Estimated by a model fitted to DFT

Calculations on Pt(001) on a rutile-structured GeO2(101) substrate with ML-r2SCAN+rVV10 (remark: this method failed a lab check: a work of adhesion's change between two substrates) yield a work of separation of 1.7 J/m^2.